ZrN(100)/MgB4(101) was studied in ML-r2SCAN+rVV10 (remark: this method failed a lab check), where its work of separation W_sep equals 2.09 J m⁻². MoB2(10-14)/Ba2ZnBi2(011) was studied in ML-r2SCAN+rVV10 (remark: this method failed a lab check), where its work of separation W_sep equals 1.46 J m⁻². Within ML-r2SCAN+rVV10, Fm-3m YSb(100) on P63/mcm Hf5Al3N(10-10) (remark: this method failed a lab check) is found to have a work of separation W_sep of 1.71 J m⁻². F-43m InP(110) on Fd-3m ZnFe2O4(110) was studied in ML-r2SCAN+rVV10 (remark: this method failed a lab check), where its work of separation W_sep equals 1.28 J m⁻². Within ML-r2SCAN+rVV10, I4/mcm Fe2B(101) on P63/mmc WS2(0001) (remark: this method failed a lab check) is found to have a work of separation W_sep of 0.98 J m⁻². InP(100)/SrHg(110), fit 2 was studied in ML-r2SCAN+rVV10 (remark: this method failed a lab check), where its work of separation W_sep equals 1.48 J m⁻². Within ML-r2SCAN+rVV10, La2Si2O7(100)/SrIn2P2(0001) (remark: this method failed a lab check) is found to have a work of separation W_sep of 0.83 J m⁻². Pm-3m CsPbCl3(110) on Fm-3m PbSe(100) was studied in ML-r2SCAN+rVV10 (remark: this method failed a lab check), where its work of separation W_sep equals 0.33 J m⁻². Within ML-r2SCAN+rVV10, BiOI(001)/Bi2SiO5(100) (remark: this method failed a lab check) is found to have a work of separation W_sep of 0.32 J m⁻². RbLuO2(10-11)/SnO(001) was studied in ML-r2SCAN+rVV10 (remark: this method failed a lab check), where its work of separation W_sep equals 0.21 J m⁻². Within ML-r2SCAN+rVV10, AlN(0001)A/tetragonal ZrO2(101) (remark: this method failed a lab check) is found to have a work of separation W_sep of 2.88 J m⁻². InGaAs2(100) [zincblende (110)]/ScAlN2(110) [wurtzite (10-10)], fit 2 was studied in ML-r2SCAN+rVV10 (remark: this method failed a lab check), where its work of separation W_sep equals 1.10 J m⁻². Within ML-r2SCAN+rVV10, Fm-3m Ac(100) on Fm-3m Al(100) (remark: this method failed a lab check) is found to have a work of separation W_sep of 1.85 J m⁻². Ge(100)/FeSi(100) was studied in ML-r2SCAN+rVV10 (remark: this method failed a lab check), where its work of separation W_sep equals 2.60 J m⁻². Within ML-r2SCAN+rVV10, Sr2Nb5O9(001)/rhombohedral GeTe(11-20) (remark: this method failed a lab check) is found to have a work of separation W_sep of 0.93 J m⁻². CrO2(100)/Cr5B3(112) was studied in ML-r2SCAN+rVV10 (remark: this method failed a lab check), where its work of separation W_sep equals 4.30 J m⁻².